Q: What does ML-r2SCANh give for GaAl₂P₃ (Cc)?
A: The ε(0) is 9.8.

Task: estimate the ML-r2SCAN+U and HSE06 result for Mn₂CdSbP₄O₁₆ (C2/c).
Answer: ε(0) 8.5

Task: estimate the ML-r2SCAN and r2SCAN+rVV10 result for Al₉Sn₈As₃Se₁₁S₆ (P-1).
Answer: ε(0) 17.1

Task: estimate the ML-DFT (r2SCAN) result for SbAsSe₃ (P2₁/c).
Answer: ε(0) 17.3